Zn4P6N12O (I-43m, No. 217), 300 K by ML-r²SCAN => isotopically pure κph 29.3 W/(m K)
MgNi3O4 (Pmn21), at 300 K by ML-r²SCAN => isotopically pure κph 35 W/(m K)
CaZr(BO3)2 (calcium zirconium borate) (R-3c, No. 167), 300 K by ML-r²SCAN => isotopically pure κph 6.5 W/(m K)
Li18Lu2Be2Zn3GeO19 (P-421m, No. 113), temperature: 300 by ML-r²SCAN => average lattice thermal conductivity κL at 300 K without isotope scattering (Boltzmann transport equation, r2SCAN) 4.3 W/(m K)
Li3In2Ga4Ag3S12 (I-42m, No. 121) by ML-r2SCAN+rVV10 => average lattice thermal conductivity κL at 300 K without isotope scattering (Boltzmann transport equation, r2SCAN) 1.62 W/(m K)
Cs5GeBiAs2 (P21) by ML-r²SCAN => average lattice thermal conductivity κL at 300 K without isotope scattering (Boltzmann transport equation, r2SCAN) 0.240 W/(m K)
Nb2Al2Ga4Pt2O17 (C2/c, No. 15), 300 K by ML-r²SCAN => isotopically pure κph 10.7 W/(m K)
Sr2Sc2Sn3Se10 (P21, No. 4) by ML-r²SCAN => average lattice thermal conductivity κL at 300 K without isotope scattering (Boltzmann transport equation, r2SCAN) 0.66 W/(m K)
Li2ZnSnSe4 (I-42m, No. 121) by ML-r2SCAN+rVV10 => average lattice thermal conductivity κL at 300 K without isotope scattering (Boltzmann transport equation, r2SCAN) 8.7 W/(m K)
lithium niobite (LiNbO2) by ML-r²SCAN => average lattice thermal conductivity κL at 300 K without isotope scattering (Boltzmann transport equation, r2SCAN) 20.6 W/(m K)
NaCdAs (I213, No. 199) by ML-r2SCAN+rVV10 => average lattice thermal conductivity κL at 300 K without isotope scattering (Boltzmann transport equation, r2SCAN) 1.36 W/(m K)
La2OSe2 (Pnma), at 300 K by ML-r²SCAN => isotopically pure κph 2.34 W/(m K)
Sr3Cu2Cd2P4 (P-3m1), at 300 K by ML-r²SCAN => isotopically pure κph 3.9 W/(m K)
Cu5O4 (P-4m2), at 300 K by ML-r2SCAN+U => isotopically pure κph 12.6 W/(m K)
Ba2CoF6 (P21/c, No. 14), 300 K by ML-r2SCAN+U => isotopically pure κph 1.30 W/(m K)
ZnMnTi2O6 (R3, No. 146), 300 K by ML-r2SCAN+U => isotopically pure κph 5.4 W/(m K)
Na2SiSb2S9 (P-4), temperature: 300 by ML-r2SCAN+rVV10 => average lattice thermal conductivity κL at 300 K without isotope scattering (Boltzmann transport equation, r2SCAN) 0.44 W/(m K)
BaC3 (R3c), at 300 K by ML-r²SCAN => isotopically pure κph 3.5 W/(m K)
Mg3Ga2P4 (C2/c, No. 15) by ML-r²SCAN => average lattice thermal conductivity κL at 300 K without isotope scattering (Boltzmann transport equation, r2SCAN) 1.91 W/(m K)
Cs6SnSiSb4 (P-1) by ML-r²SCAN => average lattice thermal conductivity κL at 300 K without isotope scattering (Boltzmann transport equation, r2SCAN) 0.240 W/(m K)
Zn2Si2GeC2O5 (Pnma, No. 62) by ML-r²SCAN => average lattice thermal conductivity κL at 300 K without isotope scattering (Boltzmann transport equation, r2SCAN) 9.1 W/(m K)
Cs2KLuSb2 (Ibam, No. 72), 300 K by ML-r2SCAN+rVV10 => isotopically pure κph 0.73 W/(m K)
Al2V3O8 (P1, No. 1), 300 K by ML-r2SCAN+U => isotopically pure κph 16.0 W/(m K)
ordered CdTe0.2Se0.8 (Imm2, No. 44), temperature: 300 by ML-r2SCAN+rVV10 => average lattice thermal conductivity κL at 300 K without isotope scattering (Boltzmann transport equation, r2SCAN) 3.3 W/(m K)
Zr3O5(O2) (P21/c, No. 14), 300 K by ML-r2SCAN+rVV10 => isotopically pure κph 6.3 W/(m K)
BiAgCr2O8 (I-4), at 300 K by ML-r²SCAN => isotopically pure κph 1.15 W/(m K)
SrZnF4 (I4/m), at 300 K by ML-r²SCAN => isotopically pure κph 1.61 W/(m K)
MgBi2O4 (P42/mbc) by ML-r²SCAN => average lattice thermal conductivity κL at 300 K without isotope scattering (Boltzmann transport equation, r2SCAN) 3.5 W/(m K)
K2InGaSi4 (P212121) by ML-r2SCAN+rVV10 => average lattice thermal conductivity κL at 300 K without isotope scattering (Boltzmann transport equation, r2SCAN) 2.31 W/(m K)
MgFeF5 (C2/c), at 300 K by ML-r2SCAN+U => isotopically pure κph 3.19 W/(m K)
KAlF4 (potassium tetrafluoroaluminate) (C2/c, No. 15) by ML-r²SCAN => average lattice thermal conductivity κL at 300 K without isotope scattering (Boltzmann transport equation, r2SCAN) 2.69 W/(m K)
Li5NpO6 (C2/m, No. 12), 300 K by ML-r²SCAN => isotopically pure κph 2.92 W/(m K)